Output of a DFT surrogate for materials that may not exist (not simulated directly):

[ML-r2SCAN and r2SCAN+rVV10] monoclinic InP₃PdS in Pm, monoclinic: ε_inf = 14
[ML-PBEsol+U] V5Mo2O19 in Pm: ε_inf = 6.1
[ML-r2SCAN] triclinic C₁₇H₁₄NOP in P1̄, triclinic: ion-clamped dielectric constant (r²SCAN) = 3.0
[ML-r2SCAN] orthorhombic CsScF₄ in Pmmn, orthorhombic: ion-clamped dielectric constant (r²SCAN) = 2.3
[ML-r2SCAN] C12H28N2O4Pd in P-1: ε_inf = 2.5
[ML-HSE06] monoclinic Ag₂ZnSi₃O₈ in P2₁, monoclinic: ε_inf = 2.8
[ML-r2SCAN] DyYO2S in C2/c: ε_inf = 4.6
[ML-r2SCAN] CoFeTe2 in Pc: ion-clamped dielectric constant (r²SCAN) = 14
[ML-HSE06] tetragonal Tm₂ZrCuGe₃O₁₂ in I4/mcm, tetragonal: ε_inf = 3.7
[ML-r2SCAN] Y2CuS4 in P21/c: ε_inf = 7.5
[ML-r2SCAN] monoclinic KLuW₂O₈ in P2/c, monoclinic: ε_inf = 3.9
[ML-r2SCANh] orthorhombic TlSmMo₂O₈ in Pbcn, orthorhombic: ε_inf = 3.6
[ML-r2SCAN+rVV10 and HSE06] monoclinic AmI₂ in P2₁/c, monoclinic: ε_inf = 4.7
[ML-HSE06, on the structure from r2SCAN] trigonal BaMnIrO₆ in P312, trigonal: ε_inf = 5.7
[ML-r2SCAN] CsNa3TiO4 in P2/c: ε_inf = 2.9
[ML-HSE06] monoclinic Ba₂Al₃Sn₂PO₁₃ in P2₁, monoclinic: ε_inf = 2.9